Within ML-r2SCAN, YCu$_{4}$Ge (C2/m) is found to have an elastic constant (C12) of 85 GPa.
Y$_{2}$SrSe$_{4}$ (Fd$\bar{3}$m) was studied in ML-r2SCAN+rVV10, where its elastic constant (C12) equals 47 GPa.